# Output of a DFT surrogate for known or invented materials

Calculations on ZnIn2Te4(100) with a MgTe2O5(001) overlayer with ML-r²SCAN+rVV10 (remark: this method failed a lab check) yield a work of separation of 0.12 J/m².